# ML estimates for materials that may not exist

compound & symmetry & case & method & remark & result \\
\hline
AuBa$_5$I$_5$ & C2/m & - & ML-r²SCAN+rVV10 & - & modulus of rigidity (G) 8.3 GPa \\
non-crystalline Ge–Mg–O–N (31.9 at.% Ge, 4.8 at.% Mg, 53.2 at.% O and 10.1 at.% N) & - & - & ML-r2SCAN & a learned potential made the glass & predicted electronic gap counting tail states 2.85 eV \\
Ti$_3$Al(10-10) deposited on CdF$_2$(111) & - & - & ML-r²SCAN+rVV10 with HSE06 band edges & this method failed a lab check & Schottky barrier Φ$_n$ 0.24 eV \\
BaTe$_3$O$_7$ & P2$_1$/c & (011) facet & ML-r2SCAN & - & valence band maximum below the vacuum level 5.80 eV \\
HfCuTlSe$_3$ & Cmcm & at 300 K & ML-r2SCAN & - & lattice thermal conductivity without isotope scattering 1.03 W m⁻¹ K⁻¹ \\
Li$_4$GeFe$_3$B$_4$O$_{12}$ & P1 & - & ML-r²SCAN+U & - & E$_f$ -2.19 eV/atom \\
Ir & Fm-3m & single gallium impurity atom & ML-r2SCAN & - & heat of solution with respect to the pure elemental solute -0.46 eV \\
In(101)/ReB$_2$(10−10) interface & - & - & ML-r²SCAN+rVV10 & this method failed a lab check & work of separation (WoS) 2.55 J m⁻² \\